Estimated by a model fitted to DFT

the Te(10-10) [P3_121]/PbTi3O7(100) [P2_1/m] interface was studied in surrogate r2SCAN+rVV10, where its work of separation per unit area equals 0.29 J m-2.
Within surrogate r2SCAN+rVV10, P63/mmc Tl(0001) on P-6m2 NbN(10-10) is found to have a work of separation per unit area of 1.03 J m-2.